Estimates, from a fitted model

For each compound: ML-estimated elastic stiffness c_13 [GPa]; ML-estimated indentation hardness [GPa]; ML-estimated formation enthalpy [eV/atom]
AlAsS4, 18.9 1.8 -0.58
CaAl4IrO9, 106 13 -2.93
LiPt0.6Ir0.4F6, 21.1 2.4 -1.93
RuPd, 166 1.5 0.07
CaTiTeO6, 60 4.9 -2.49
CTe, 12.5 3.0 0.67
germanium(II) oxide, 10.7 3.5 -1.41
aluminum monosulfide (No. 194), 10.4 2.6 -1.24
SrPtCl6, 14.7 1.3 -1.44
Ti0.25Sn0.75O2, 150 11 -2.27
Sb2Te0.5S2.5, 14.8 0.9 -0.24
K3Al2TeF13, 18.9 2.3 -3.18
RbNi0.4Ca0.6O3, 28.0 3.4 -1.55
Na3AlO5, 36.2 3.4 -1.93
NClO3, 6.9 0.60 -0.08
F2, 2.73 0.52 -0.22
Cs2Gd, 3.05 0.37 0.10
Mg0.99H2Mn0.01O2, 8.3 3.8 -1.92
CuAl0.6Cr0.4O2, 113 8 -2.11
SnB2, 57 13 0.10
Ca2InVO6, 96 7.8 -2.78
Li7Ta2VO11, 56 5.9 -2.69
InTlMo3Pb3O14, 29.5 2.6 -1.74